Estimates, from a fitted model

For each compound: ML-estimated volume per atom [Å³]; ML-estimated highest phonon frequency [cm⁻¹]; ML-estimated Debye temperature [K]
In₃Cd₄Cr₃TiO₁₅, 12.15 721 430
Tm₃Cu₀.₈Ni₃.₂Sn₄, 19.48 236 300
In₅Er₃S₁₂, 22.4 354 270
Sc₂Ca₃H₁₂O₁₂, 9.28 3570 490
Cs2Na3HoO4, 18.71 491 270
CrCaBaP₂S₉ (P2₁/c, No. 14), 23.6 607 260
ZrFe5P3, 12.09 451 520
V₆N₅, 9.34 590 740
NiNaH₂N₂O₅F (P1̄, No. 2), 10.95 2528 330
GaH₄Sn₆S₂NO₄, 17.90 1984 230
Hf₀.₆Zr₀.₄C, 12.88 580 610
Ru₂Nd₅O₁₂, 13.78 711 410
BaAlSnH, 24.3 1150 290
Ge₂IF₃, 21.6 442 170
K₀.₉Rb₀.₁H₂N, 13.85 2978 300
V₂TbNaS₆, 19.55 424 290